## Ta4MnFe (P4/mmm)
ML-r2SCAN results
density of states at the Fermi level: 0.490 per eV per atom

## Cr7MnSb16 (P4/mmm)
ML-r2SCAN results
maximum magnetic moment on an individual atom: 3.70 μ_B